Estimated by a model fitted to DFT

{"compound": "C2/m NbTe2(10-1) on Fm-3m NaF(100)", "method": "ML-estimated r2SCAN+rVV10", "remark": "this method failed a lab check: work of separation", "work of separation [J/m²]": 0.19}
{"compound": "P3121 BaZnO2(01-12) on F-43m CdS(100)", "method": "ML-estimated r2SCAN+rVV10", "work of separation [J/m²]": 1.07}